Estimates for ideal, clean interfaces

film of HfN(100) [Fm-3m] on TiRe(110) [Pm-3m]; ML-predicted r2SCAN+rVV10; W_sep: 3.7 J/m²
Fm-3m PtIn2(111) on P63/mcm Sc5Si3(0001); ML-predicted r2SCAN+rVV10; W_sep: 2.4 J/m²
film of Mo2N(101) [I4_1/amd] on Ta(110) [Im-3m]; ML-predicted r2SCAN+rVV10; W_sep: 4.7 J/m²
film of LaZn5(10-10) [P6/mmm] on KInTe2(110) [I4/mcm]; ML-predicted r2SCAN+rVV10 (remark: this method failed a lab check: work of separation); W_sep: 1.5 J/m²
Pm-3n Nb3Sn(110) on F-43m CdS(110); ML-predicted r2SCAN+rVV10 (remark: this method failed a lab check: work of separation); W_sep: 2.3 J/m²
I-4 Ti3Ge(110) on P-31m Ta2N(10-10); ML-predicted r2SCAN+rVV10; W_sep: 4.7 J/m²
film of Na2O(111) [Fm-3m] on ZnO(0001)A [P6_3mc]; ML-predicted r2SCAN+rVV10; W_sep: 1.2 J/m²
film of Ti5Si3(0001) [P6_3/mcm] on CaUO4(01-12) [R-3m]; ML-predicted r2SCAN+rVV10 (remark: this method failed a lab check: work of separation); W_sep: 2.7 J/m²